Machine-learning estimates, not calculations

the orthorhombic CaCl₂(110)/β-Mg₂Si(110) interface was studied in surrogate r²SCAN+rVV10, where its ideal work of separation (W_sep) equals 0.5 J m⁻².
Within surrogate r²SCAN+rVV10, Fd-3m SrPd2(110) on R-3c LaCuO3(11-20) is found to have an ideal work of separation (W_sep) of 2.6 J m⁻².
Within surrogate r²SCAN+rVV10, an Ir(111) coating on RuB₂(210) (ruthenium diboride type) (remark: this method has passed no lab check, and failed one on pairs that react) is found to have a separation work of 4.1 J m⁻².
Within surrogate r²SCAN+rVV10, the orthorhombic SrSn(001)/monoclinic Pt₅Se₄(001) interface is found to have an ideal work of separation (W_sep) of 1.4 J m⁻².
Within surrogate r²SCAN+rVV10, P4/mmm PdHg(101) on Pnma Ca2Si(100) (remark: this method failed a lab check: work of separation) is found to have an ideal work of separation (W_sep) of 1.4 J m⁻².
Within surrogate r²SCAN+rVV10, the face-centered cubic Ag(111)/α-AlAsO₄(0001) interface (remark: this method failed a lab check: work of separation) is found to have an ideal work of separation (W_sep) of 0.8 J m⁻².
Fm-3m NdTe(100) on P63mc CdS(11-20) was studied in surrogate r²SCAN+rVV10 (remark: this method failed a lab check: work of separation), where its ideal work of separation (W_sep) equals 0.8 J m⁻².
Within surrogate r²SCAN+rVV10, P2/c GdTaO4(010) on Pnnm InS(010) is found to have an ideal work of separation (W_sep) of 0.6 J m⁻².
the fcc Cu(111)/rhombohedral Bi₂Te₂S(0001) interface was studied in surrogate r²SCAN+rVV10 (remark: this method failed a lab check: work of separation), where its ideal work of separation (W_sep) equals 0.9 J m⁻².
the cubic ZnGa₂O₄(110)/rhombohedral Ba₃Nb₂O₈(01-12) interface was studied in surrogate r²SCAN+rVV10, where its ideal work of separation (W_sep) equals 1.5 J m⁻².
Within surrogate r²SCAN+rVV10, the hexagonal CaAgAs(10-10)/SnSe(100) (Pnma) interface is found to have an ideal work of separation (W_sep) of 1 J m⁻².
R-3c Ti2O3(0001) on R-3m PdCoO2(0001) was studied in surrogate r²SCAN+rVV10, where its ideal work of separation (W_sep) equals 5.3 J m⁻².
Within surrogate r²SCAN+rVV10, the cubic Laves phase HfMo₂(110)/orthorhombic In₄Te₃(010) interface (remark: this method failed a lab check: work of separation) is found to have an ideal work of separation (W_sep) of 2 J m⁻².
the C15 LuIr₂(111)/cubic ScB₁₂(111) interface was studied in surrogate r²SCAN+rVV10, where its ideal work of separation (W_sep) equals 6 J m⁻².
the bcc Na(110)/tetragonal Hf₂Si(101) interface was studied in surrogate r²SCAN+rVV10, where its ideal work of separation (W_sep) equals 1.1 J m⁻².
Within surrogate r²SCAN+rVV10, the orthorhombic Ti₆Ge₅(010)/cubic SrHg(100) interface is found to have an ideal work of separation (W_sep) of 1.9 J m⁻².